The (10-11) surface of CaPtW3O12 (R-3) was studied in ML-DFT (r2SCAN), where its E$_{vac}$ − E$_{VBM}$ equals 6.84 eV.
Within ML-DFT (r2SCAN), the BaGa$_{2}$O$_{7}$B$_{2}$(12$\bar{3}$2) surface (R32, #155) is found to have an E$_{vac}$ − E$_{VBM}$ of 6.07 eV.
the Tl$_{4}$SiI$_{3}$(100) surface (I$\bar{4}$3m, #217) was studied in ML-DFT (r2SCAN), where its E$_{vac}$ − E$_{VBM}$ equals 4.83 eV.
The (011) surface of copper metastannate (CuSnO$_{3}$) (Cmcm, #63) was studied in ML-DFT (r2SCAN), where its E$_{vac}$ − E$_{VBM}$ equals 6.32 eV.
Within ML-r2SCAN+rVV10, the Al$_{4}$GaAgS$_{8}$(110) surface (F$\bar{4}$3m, #216) is found to have an E$_{vac}$ − E$_{VBM}$ of 6.05 eV.
Within ML-r2SCAN+rVV10, the CdCa$_{3}$Te$_{4}$(211) surface (P$\bar{4}$3m, #215) is found to have an E$_{vac}$ − E$_{VBM}$ of 5.07 eV.
the Cs$_{2}$P$_{2}$S$_{6}$(011) surface (P2$_{1}$/c, #14) was studied in ML-r2SCAN+rVV10, where its E$_{vac}$ − E$_{VBM}$ equals 5.32 eV.
Within ML-r2SCAN+rVV10, the TbRbO$_{2}$(10$\bar{1}$1) surface (R$\bar{3}$m, #166) (remark: 4f levels left out) is found to have an E$_{vac}$ − E$_{VBM}$ of 3.18 eV.
Within ML-r2SCAN+rVV10, the SbGaTe$_{2}$(102) surface (P2$_{1}$/m, #11) is found to have an E$_{vac}$ − E$_{VBM}$ of 4.74 eV.
Within ML-r2SCAN+rVV10, the (010) surface of Sc2Te2Se (C2/c) is found to have an E$_{vac}$ − E$_{VBM}$ of 5.27 eV.
Within ML-DFT (r2SCAN), the Ga$_{2}$HgGeN$_{4}$(010) surface (Amm2, #38) is found to have an E$_{vac}$ − E$_{VBM}$ of 5.54 eV.
Within ML-r2SCAN+rVV10, the NpBiS$_{4}$(010) surface (Pmc2$_{1}$, #26) is found to have an E$_{vac}$ − E$_{VBM}$ of 5.81 eV.